Rough figures, taken from calculations and perturbed at random.

Estimated binding energy (positive if they attract) (Fermi level at mid-gap) for F on C's site next to Ga on Si's site in 4H-SiC (P63mc) (approximate DFT-HSE06): about 1.47 eV.
The approximate DFT-r2SCAN migration barrier (in all three dimensions) for B_i migration in wurtzite BeO (charge state +3) (remark: r2SCAN's barrier changed by +0.32 eV from the smaller supercell to the larger, so it may not be converged in the cell's size) is 1.56 eV.
Estimated energy relative to the main interface site (in place of As, in the third atomic layer of GaAs) for C substituting for As or P at the In0.5Ga0.5P/GaAs(001) interface (1.56·10¹⁴ at./cm²) (approximate DFT-HSE06): about -0.1 eV.
For the migration barrier (in all three dimensions) of B_i migration in α-quartz SiO2 (charge state -1) (remark: The r2SCAN search in the smaller supercell gave a path whose top lies 0.4 eV above this path's highest saddle in that same cell), approximate DFT-HSE06 yields about 2.35 eV.
For Ge_i migration in bixbyite Sc2O3 (charge state +4), the migration barrier (in all three dimensions) expected from approximate DFT-HSE06 is about 2.1 eV.
The approximate r²SCAN (Ansatz, unrelaxed, k points: 4) number for the segregation energy from the bulk of boron replacing silicon at site 2 (surrounded by 1 Zr and 3 Si) in atomic plane 1 of sample 3 of an amorphous Zr0.50Si0.50 contact on silicon is about -0.55 eV.
With exchange and correlation described by approximate DFT-r2SCAN, the solute-vacancy binding energy (positive if they attract) for migration of the Au_Nb–V_Nb pair in bcc Nb is 0.2 eV.
Evaluating the partition energy (inside Ge less inside Si) for O in an interfacial interstitial site of the Ge-on-Si(001) heterostructure (1.69·10¹⁴ at./cm²) (remark: a nearly equal site gives another shift) with approximate DFT-r2SCAN gives about 1.6 eV.
The approximate r²SCAN+rVV10 with HSE06 band edges value of the electron barrier for Fd-3m LaPt2(110) on Fd-3m MgSc2S4(110) (remark: this method failed a lab check: a barrier's change between two metals on one substrate) is about 0.54 eV.
With the approximate r²SCAN with hybrid band edges functional, the electron barrier for amorphous Al2Si2O7 on Si (remark: a learned potential made the glass; this method failed its lab check) works out to 1.89 eV.
Modelling the GaAs1−xPx (x = 0.6875)/In0.4375Al0.125Ga0.4375P interface, (001) orientation, at the in-plane lattice constant of In0.4375Ga0.5625P with approximate HSE06 + SOC, one finds that the electron barrier from the first layer into the second is -0.03 eV.
Approximate DFT-r2SCAN | the Li interstitial at the interface between Si0.5Ge0.5 and the Si(110) substrate (1.19·10¹⁴ at./cm²) (remark: the alloy is an ordered stand-in) | segregation energy (from the interior of Si) | -0.06 eV
Q: What is the approximate DFT-r2SCAN lowest energy found relative to the nearest pair (charge -2, 4.71 Å apart) for the O-O pair (O_F–O_F) in fluorite CaF2? A: about -0.07 eV.
This section concerns a Ru2P/3C-SiC(100) Schottky contact (remark: this method failed its lab check), whose electron barrier in approximate r²SCAN with HSE06 band edges is about 0.70 eV.
Applied to Ia-3 La2O3(110) on P-43m Cu3TaS4(110), approximate r²SCAN+rVV10 with HSE06 band edges gives the conduction offset (film less substrate) as 1.50 eV.
Based on approximate DFT-HSE06, the binding energy (positive if they attract) (between neutral defects) for a germanium–silicon divacancy (V_Ge–V_Si) in zincblende Si0.5Ge0.5 (chemically ordered alloy) (remark: v_Ge–v_Si(0) can rearrange into a lower defect; v_Ge–v_Si can rearrange into a lower defect; v_Ge(0) can rearrange into a lower defect) is estimated at about 2.45 eV.
